Estimated by a model fitted to DFT

C substituting for N in the first coordination shell of an interstitial N atom in wurtzite AlN was studied in ML-estimated HSE06 (remark: shallow levels aren't counted), where its energy of the -2/-4 transition above the valence band top equals 5.53 eV. A complex of substitutional La on the Hf sublattice and a Hf interstitial in monoclinic HfO2 in P21/c was studied in ML-HSE06, where its pair binding energy for a Fermi level at the conduction band's bottom equals 0.18 eV.